ML estimates for materials that may not exist.

Calculations on ZnInGaSe2S2 (P1) with ML-r²SCAN yield a static dielectric constant of 9.4.